Output of a DFT surrogate (not simulated directly):

Ba₃Nb₂O₈ (011̄2) (R3̄m)/CsAu (100) (Pm3̄m) junction | ML-r2SCAN+rVV10 with HSE06 band edges | valence band discontinuity ΔE_v (positive if higher in the film): -2.58 eV